Q: What does ML-r2SCAN with HSE06 band edges give for the interface between Cr3Ga and c-BN (001) (remark: this method failed a lab check)?
A: The electron barrier is 3.23 eV.